{"formula": "Al4Cu3Co", "sg": "P4/mmm", "xc": "ML-r2SCAN meta-GGA", "minimum unscreened plasma energy over polarizations [eV]": 4.50}
{"formula": "Au8Ag2Al6Mg6La", "sg": "I-4", "xc": "ML-r2SCAN meta-GGA", "minimum unscreened plasma energy over polarizations [eV]": 3.71}
{"formula": "Bi5La4Ca", "sg": "Immm", "xc": "ML-r2SCAN+rVV10", "minimum unscreened plasma energy over polarizations [eV]": 1.90}
{"formula": "Mg4Ga3AgGe3Rh", "sg": "Pmma", "xc": "ML-r2SCAN meta-GGA", "minimum unscreened plasma energy over polarizations [eV]": 3.02}
{"formula": "IrMn4Nb", "sg": "F-43m", "xc": "ML-r2SCAN meta-GGA", "minimum unscreened plasma energy over polarizations [eV]": 1.87}
{"formula": "InCuSc", "sg": "I4/mmm", "xc": "ML-r2SCAN meta-GGA", "minimum unscreened plasma energy over polarizations [eV]": 2.77}
{"formula": "Ir3GaV2", "sg": "C2/m", "xc": "ML-r2SCAN meta-GGA", "minimum unscreened plasma energy over polarizations [eV]": 2.19}
{"formula": "ordered Nb7W0.5Mo0.5", "sg": "Cmmm", "xc": "ML-r2SCAN meta-GGA", "minimum unscreened plasma energy over polarizations [eV]": 6.38}